ML-r2SCAN gives the (110) surface of ZrPtPb (F-43m) an E_surf of 1.64 J/m2.
ML-HSE06 + SOC gives In0.9375Ga0.0625As/GaAs0.0625Sb0.9375 on InP(001) (remark: this method failed a lab check) a conduction band step from the first layer to the second layer of 1.00 eV.
ML-r2SCAN gives amorphous SiO2/HfO2 with a dipole layer of In oxide (10.9×10¹⁴ cations/cm²) (remark: a learned potential made the glass; this method failed a lab check; the HfO2 is largely crystalline) a Vth change of -0.168 V.
ML-r2SCAN gives amorphous Si71Co20Ca9 oxynitride with 20% N (remark: a learned potential made the glass) a static k value of 6.76.
ML-DD-r²SCANH with spin-orbit coupling predicts that Ca2Al2InGaGe2N8 (Pnma) has a predicted energy band gap of 4.02 eV.
ML-r²SCAN+rVV10 gives amorphous B0.6Sc0.4O1.5 (remark: a learned potential made the glass) an elastic modulus (E) of 82 GPa.
an ML model of a dielectric-dependent hybrid + SOC predicts that an YInO3/KNb0.25Ta0.75O3 heterostructure (substrate: SrZr0.75Hf0.25O3(001)) (remark: this method failed a lab check) has a conduction band step from the first layer to the second layer of -1.25 eV.
ML-r2SCAN gives amorphous Ge0.25Te0.3S0.45 (remark: a learned potential made the glass) a static k value of 10.7.